Properties predicted by machine learning for known or invented materials.

We ran ML-r2SCAN meta-GGA on Li3TiTc2As3O15 in Cm and found that its effective mass of holes is 5.8 m_0.
We ran ML-r2SCAN+rVV10, averaged at 300 K on Li$_{4}$Gd$_{6}$ZrTiNb$_{3}$O$_{21}$ in #13 and found that its ⟨m$_{h}$*⟩ is 9.3 m_0.
When Zr$_{3}$Ta$_{2}$H$_{23}$C$_{24}$N$_{6}$O$_{8}$ in #2 is calculated with ML-r2SCAN+rVV10, the effective mass of holes is 10.9 m_0.
When Fe2TaVO8 in I-4m2 is calculated with ML-r2SCAN+U, the effective mass of holes is 2.41 m_0.
We ran ML-r2SCAN+U on Li2SnV2O6 in Pnma and found that its effective mass of holes is 7.9 m_0.
When silver magnesium ruthenium fluoride (AgMgRuF$_{6}$) in #163 is calculated with ML-r2SCAN meta-GGA, the effective mass of holes is 11.9 m_0.
When Li$_{2}$AlNb$_{2}$VO$_{10}$ in #87 is calculated with ML-r2SCAN meta-GGA, the effective mass of holes is 3.11 m_0.
When CuLa$_{2}$SbO$_{6}$ in #146 is calculated with ML-r2SCAN meta-GGA, the effective mass of holes is 6.5 m_0.
We ran ML-r2SCAN+rVV10 on CdGa$_{2}$Se$_{3}$S in #1 and found that its effective mass of holes is 0.80 m_0.
When Sr4PdSe3 in R-3m is calculated with ML-r2SCAN meta-GGA, the effective mass of holes is 0.74 m_0.
We ran ML-r2SCAN+rVV10 on Tl$_{2}$SbBr$_{5}$ in #5 and found that its effective mass of holes is 0.81 m_0.
When TiPdPb intermetallic in #216 is calculated with ML-r2SCAN meta-GGA, the effective mass of holes is 1.09 m_0.